Surrogate-model predictions

orthorhombic Nb3B4(001)/cubic AgCl(110); estimated r²SCAN+rVV10 (remark: this method failed a lab check: work of separation); work of separation 1.99 J/m²
tetragonal Mo3B2(110)/tetragonal CdZnTe2(100) [zincblende (110)]; estimated r²SCAN+rVV10 (remark: this method failed a lab check: work of separation); work of separation 2.15 J/m²
P-3m1 CaCd2As2(0001) on R-3 CaPtF6(01-12); estimated r²SCAN+rVV10; work of separation 0.62 J/m²
Ti(0001) on Ta-ended Ta2N(0001) (ε-Fe2N structure); estimated r²SCAN+rVV10 (remark: this method has passed no lab check, and failed one on pairs that react); work of separation 5.13 J/m²